A fitted model's guesses for materials that may not exist (not first-principles results)

1. Co₂CuCa₇ (I4/mmm): ML-r2SCAN+rVV10 shear modulus 15.7 GPa
2. Pd₅SiBi (P4/mmm): ML-r2SCAN shear modulus 42.3 GPa
3. K₂Ba₂NpO₆ (C2/m): ML-r2SCAN shear modulus 23.7 GPa
4. Zr₄VN₂ (Cmcm): ML-r2SCAN shear modulus 98 GPa
5. HfTaMoIr (F-43m): ML-PBEsol shear modulus 117 GPa
6. Ta₃Mn₂Mo₆PdC₆ (Pc): ML-r2SCAN shear modulus 131 GPa
7. MnP₄O₁₁ (P-1): ML-r2SCAN+U+rVV10 shear modulus 23.6 GPa
8. Rh5Ga2P (Pbam): ML-r2SCAN shear modulus 76 GPa
9. BaYCuO₃ (Pbcm): ML-r2SCAN shear modulus 35.3 GPa
10. TiZn₃Ga₃ (R-3m): ML-r2SCAN shear modulus 58 GPa
11. Sr₂Sc₂Al₃ (C2/m): ML-r2SCAN shear modulus 26.5 GPa
12. Tl₂Cd(SO₄)₂·2H₂O (P-1): ML-r2SCAN shear modulus 11.6 GPa
13. Y₂CaAuGa₃In₂ (Amm2): ML-r2SCAN shear modulus 41.6 GPa
14. TiVTe₄ (C2/m): ML-r2SCAN+rVV10 shear modulus 18.6 GPa
15. CaAgScTe2Se (Cmcm): ML-r2SCAN shear modulus 22.9 GPa
16. TiVO₄ (I-4): ML-r2SCAN+U shear modulus 61 GPa
17. Mg₂ScMnAl₂Co (C2): ML-r2SCAN shear modulus 51 GPa
18. Sr₃CdTi₁₂O₃₂ (C2/m): ML-r2SCAN+U shear modulus 56 GPa
19. Ca₂Ag₂Zn₁₅ (C2): ML-r2SCAN shear modulus 37.0 GPa
20. Ba₄Hf₂Ru₄S₁₃ (I4/mmm): ML-r2SCAN shear modulus 36.5 GPa
21. Mn₃Co₄Sb₄P (Pmma): ML-r2SCAN shear modulus 58 GPa
22. Mg₂RaO₃ (P-3m1): ML-r2SCAN+rVV10 shear modulus 53 GPa
23. CsNpTaO₆ (Imma): ML-r2SCAN+rVV10 shear modulus 69 GPa
24. K₂TaCuP₈Se₄S₆ (P4/nmm): ML-r2SCAN+rVV10 shear modulus 8.3 GPa
25. TbV₂Al₂₀ (Fd-3m): ML-r2SCAN shear modulus 67 GPa
26. NbSbTe₂S₂ (Cmc2₁): ML-r2SCAN+rVV10 shear modulus 14.4 GPa
27. BaCo₂(PO₄)₂ (R-3): ML-r2SCAN+U shear modulus 46.5 GPa
28. La4W (I4/m): ML-r2SCAN shear modulus 17.1 GPa
29. Pt₂Mn (P6₃/mmc): ML-PBEsol shear modulus 81 GPa
30. Na₂BaMg(PO₄)₂ (P-3): ML-r2SCAN shear modulus 51 GPa
31. Np2IrZnGe2 (Pmc21): ML-r2SCAN shear modulus 51 GPa
32. Ti₇TaC₈ (Fm-3m): ML-r2SCAN shear modulus 207 GPa